ML estimates (not calculations).

vanadium gallium technetium phosphide V₉Ga₃Tc₄P₂ (Pna2₁) by ML-r2SCAN meta-GGA → electron-phonon resistivity at 300 K 111 μΩ·cm
two-layer Ag₂IF(H₂O) by ML-r2SCAN+rVV10 (remark: this method failed a lab check) → work of adhesion (W_ad) 0.57 J m⁻²
Sc₀.₇₃Ti₀.₂₇O₁.₆₃₅ glass by ML-r2SCAN meta-GGA (remark: a learned potential made the glass) → low-frequency dielectric constant 23
TiS₃N₉O₇F₅ (P1̄), (011̄) face by ML-r2SCAN+rVV10 → E_surf 0.2 J m⁻²
Al₀.₃₇Si₀.₃₂Mg₀.₃₁O₁.₅₀₅ glass by ML-HSE06 hybrid DFT (remark: a learned potential made the glass) → predicted E_g including tail states 5.3 eV
Rb3MnCr4Sb2O14 (P-1) by ML-r2SCAN meta-GGA → bulk modulus K 71 GPa
Ba0.5Pb0.5HfO3/Ba0.5Pb0.5Hf0.5Ti0.5O3 on K0.5Na0.5Ta0.25Nb0.75O3(001) by an ML model of a dielectric-dependent hybrid+SOC (remark: this method failed a lab check) → valence band lineup (Ba₀.₅Pb₀.₅HfO₃ measured from Ba₀.₅Pb₀.₅Hf₀.₅Ti₀.₅O₃) -0.1 eV
tungsten tin phosphide W₅Sn₃P (P6₃/mcm) by ML-r2SCAN meta-GGA → bulk modulus K 186 GPa